# Properties predicted by machine learning

With ML-r2SCAN+U, we obtain for monoclinic Ba2Fe2SiO7 (P2_1) a shear modulus G of 36.5 GPa.
Calculations on cubic ZnGa6SnO8 (F-43m) with ML-r2SCAN+rVV10 yield a shear modulus G of 45.5 GPa.
With ML-r2SCAN meta-GGA, we obtain for tetragonal TiPtIn (I4mm) a shear modulus G of 56 GPa.
Calculations on La5Y10Co12Au3 (P4/mmm) with ML-r2SCAN meta-GGA yield a shear modulus G of 30.4 GPa.